Surrogate-model predictions for known or invented materials.

When Zn on Cd's site in CdTe in F-43m is calculated with ML-DD-RSH-CAM (remark: further charges may be stable), the (+/0) level relative to the valence band maximum is 0.01 eV.
When Sr on Ag's site in K3Ag3As2 in R-3m is calculated with ML-DD-RSH-CAM (remark: further charges may be stable), the (+/0) level relative to the valence band maximum is 1.66 eV.
When Al on Ti's site in TiO2 in Pbcn is calculated with ML-HSE06 (remark: further charges may be stable), the (+/0) level relative to the valence band maximum is 0.56 eV.
We ran ML-r²SCAN with HSE06 band edges on Cr_Si in BeSiAs2 in I-42d (remark: further charges may be stable) and found that its (+/0) level relative to the valence band maximum is 0.09 eV.
When Se_As in Au2InAsSe4 in P1 is calculated with ML-DD-RSH-CAM (remark: further charges may be stable), the (+/0) level relative to the valence band maximum is 0.62 eV.
We ran ML-HSE06 on As on Se's site in GeSe2 in I-42d (remark: further charges may be stable) and found that its (+/0) level relative to the valence band maximum is 0.42 eV.
We ran ML-r²SCAN with HSE06 band edges on N_O in Ba2SrO3 in Immm (remark: further charges may be stable) and found that its (+/0) level relative to the valence band maximum is 0.98 eV.
We ran ML-r²SCAN with HSE06 band edges on Mg on Li's site in LiBeP in P4/nmm (remark: further charges may be stable) and found that its (+/0) level relative to the valence band maximum is 1.78 eV.
When Ti_V in MgV2O6 in Pbcn is calculated with ML-HSE06 (remark: further charges may be stable), the (+/0) level relative to the valence band maximum is 0.70 eV.
We ran ML-HSE06 on Te_Sb in IrSb2 in P2_1/c (remark: further charges may be stable) and found that its (+/0) level relative to the valence band maximum is 0.58 eV.
When Zr on Sc's site in BiSc(BO3)2 in R-3 is calculated with ML-r²SCAN with HSE06 band edges (remark: further charges may be stable), the (+/0) level relative to the valence band maximum is 4.10 eV.
We ran ML-DD-RSH-CAM on Vac_C in C6Tl6NNaO3S in P2_1/c (remark: further charges may be stable) and found that its (+/0) level relative to the valence band maximum is 0.75 eV.
When Cl_O in In3TmO6 in Ia-3 is calculated with ML-HSE06 (remark: further charges may be stable; 4f levels left out), the (+/0) level relative to the valence band maximum is 3.19 eV.
When Zr_Sc in AcScS3 in C2/m is calculated with ML-r²SCAN+rVV10 with HSE06 band edges (remark: further charges may be stable), the (+/0) level relative to the valence band maximum is 1.78 eV.
We ran ML-HSE06 on O on P's site in Sr2GaSiP in P21/m (remark: further charges may be stable) and found that its (+/0) level relative to the valence band maximum is 0.42 eV.
When Cd_Mn in Mn4Ga2O7 in P2_1/c is calculated with ML-HSE06 (remark: further charges may be stable), the (+/0) level relative to the valence band maximum is 0.50 eV.